Machine-learning estimates for materials that may not exist (not simulated directly).

Task: estimate the ML-r2SCAN+rVV10 result for amorphous 60.4Al₂O₃-28.3Ta₂O₅-11.3TiO₂ (mol%) (remark: a learned potential made the glass).
Answer: mean bond length 1.872 Å